A fitted model's guesses for known or invented materials (not simulated directly):

We ran ML-HSE06 with spin–orbit coupling on Zn0.6875Cd0.3125S0.3125Se0.6875/Si0.96875Ge0.03125 on GaAs(110) (remark: this method failed a lab check) and found that its CBO (Si₀.₉₆₈₇₅Ge₀.₀₃₁₂₅ relative to Zn₀.₆₈₇₅Cd₀.₃₁₂₅S₀.₃₁₂₅Se₀.₆₈₇₅) is -0.08 eV.
We ran ML-HSE06 with spin–orbit coupling on the CdZnO (Cd fraction 0.125)/AlGaN (Al fraction 0.3125) interface on GaN(0001) (remark: this method failed a lab check) and found that its CBO (Al₀.₃₁₂₅Ga₀.₆₈₇₅N relative to Cd₀.₁₂₅Zn₀.₈₇₅O) is 1.05 eV.
When the InAsP (P fraction 0.6875)/AlGaSb (Al fraction 0.4375) interface on InP(110) is calculated with ML-HSE06 with spin–orbit coupling (remark: this method failed a lab check), the CBO (Al₀.₄₃₇₅Ga₀.₅₆₂₅Sb relative to InAs₀.₃₁₂₅P₀.₆₈₇₅) is 0.58 eV.
We ran ML-HSE06 with spin–orbit coupling on In0.625Al0.25Ga0.125P/GaAs on GaAs(001) (remark: this method failed a lab check) and found that its CBO (GaAs relative to In₀.₆₂₅Al₀.₂₅Ga₀.₁₂₅P) is -0.24 eV.
When the indium phosphide/MgSSe (Se fraction 0.9375) interface on InP(001) is calculated with ML-HSE06 with spin–orbit coupling (remark: this method failed a lab check), the CBO (MgS₀.₀₆₂₅Se₀.₉₃₇₅ relative to InP) is 0.79 eV.
We ran ML-HSE06 with spin–orbit coupling on the AlPSb (Sb fraction 0.3125)/ZnSSe (Se fraction 0.875) interface on GaAs(001) (remark: this method failed a lab check) and found that its CBO (ZnS₀.₁₂₅Se₀.₈₇₅ relative to AlP₀.₆₈₇₅Sb₀.₃₁₂₅) is 0.03 eV.
We ran ML-HSE06 with spin–orbit coupling on MgTe/Hg0.5625Mg0.4375Te on CdTe(001) (remark: this method failed a lab check) and found that its CBO (Hg₀.₅₆₂₅Mg₀.₄₃₇₅Te relative to MgTe) is -1.30 eV.
We ran ML-HSE06 with spin–orbit coupling on the In₀.₁₂₅Al₀.₆₈₇₅Ga₀.₁₈₇₅As/In₀.₁₂₅Al₀.₃₇₅Ga₀.₅As₀.₇₅Sb₀.₂₅ interface on InP(001) (remark: this method failed a lab check) and found that its CBO (In₀.₁₂₅Al₀.₃₇₅Ga₀.₅As₀.₇₅Sb₀.₂₅ relative to In₀.₁₂₅Al₀.₆₈₇₅Ga₀.₁₈₇₅As) is -0.15 eV.